Estimates for ideal, clean interfaces

Formula  Functional  Remark  Result
cubic Cu3Au(111)/cubic PtIn2(111) interface  estimated r2SCAN+rVV10  -  work of separation per unit area 2 J/m^2
hexagonal NiAs(10-11)/cubic Fe(110) interface  estimated r2SCAN+rVV10  -  work of separation per unit area 3.6 J/m^2
cubic LaRh2(110)/monoclinic Sr2B2O5(101) interface  estimated r2SCAN+rVV10  this method failed a lab check: work of separation  work of separation per unit area 1.3 J/m^2
tetragonal Ba3SiO5(001)/SiO2(001) (P4_12_12) interface  estimated r2SCAN+rVV10  -  work of separation per unit area 2.8 J/m^2
CuPd(110) on TaSi2(11−21) (C40 structure)  estimated r2SCAN+rVV10  this method has passed no lab check, and failed one on pairs that react  interface separation energy 3.7 J/m^2
cubic Pd(100)/orthorhombic IrSi(011) interface  estimated r2SCAN+rVV10  -  work of separation per unit area 3.7 J/m^2
Pb(111) on HfSiO4(100) (zircon structure)  estimated r2SCAN+rVV10  this method failed a lab check: a work of adhesion's change between two substrates  interface separation energy 0.4 J/m^2
hexagonal Mo2GaC(10-12)/tetragonal TeO2(101) interface  estimated r2SCAN+rVV10  this method failed a lab check: work of separation  work of separation per unit area 1.5 J/m^2
cubic GaAs(110)/orthorhombic Al2TiO5(010) interface  estimated r2SCAN+rVV10  -  work of separation per unit area 0.4 J/m^2
Cu(001) on BN(0001) (layered boron nitride structure)  estimated r2SCAN+rVV10  this method failed its lab check  interface separation energy 0.4 J/m^2
hexagonal Mg(0001)/cubic Pt(111) interface  estimated r2SCAN+rVV10  -  work of separation per unit area 3.8 J/m^2
hexagonal MoP(10-10)/tetragonal RbAlF4(111) interface  estimated r2SCAN+rVV10  this method failed a lab check: work of separation  work of separation per unit area 0.3 J/m^2
tetragonal Ta5Si3(110)/orthorhombic Sr2SnS4(100) interface  estimated r2SCAN+rVV10  this method failed a lab check: work of separation  work of separation per unit area 2.2 J/m^2
cubic RuAl(110)/orthorhombic YGe(010) interface  estimated r2SCAN+rVV10  -  work of separation per unit area 3.3 J/m^2
cubic ScAs(100)/cubic Ti3InN(100) interface  estimated r2SCAN+rVV10  -  work of separation per unit area 2.1 J/m^2
orthorhombic RuAs2(010)/cubic SrMnO3(110) interface  estimated r2SCAN+rVV10  -  work of separation per unit area 1.4 J/m^2
hexagonal MnAs(10-10)/W(100) (Pm-3n) interface  estimated r2SCAN+rVV10  -  work of separation per unit area 3.2 J/m^2
monoclinic BiO2(100)/hexagonal MgMoN2(0001) interface  estimated r2SCAN+rVV10  -  work of separation per unit area 3.6 J/m^2
I4/m Nb4N5(100) on Pnma SnSe(100)  estimated r2SCAN+rVV10  this method failed a lab check: work of separation  work of separation per unit area 0.9 J/m^2
P63mc CdS(10-10) on I4/mmm Ba2SnO4(001)  estimated r2SCAN+rVV10  -  work of separation per unit area 0.7 J/m^2
hexagonal YSi2(10-10)/hexagonal TaB2(10-11) interface  estimated r2SCAN+rVV10  -  work of separation per unit area 2.1 J/m^2
Rh(111)/RuB2(110) (ruthenium diboride type)  estimated r2SCAN+rVV10  this method has passed no lab check, and failed one on pairs that react  interface separation energy 4.5 J/m^2
Ir(001) on MoSi2(110) (molybdenum disilicide structure)  estimated r2SCAN+rVV10  this method has passed no lab check, and failed one on pairs that react  interface separation energy 5.3 J/m^2
monoclinic Nb2Se(100)/cubic NaF(100) interface  estimated r2SCAN+rVV10  this method failed a lab check: work of separation  work of separation per unit area 0.5 J/m^2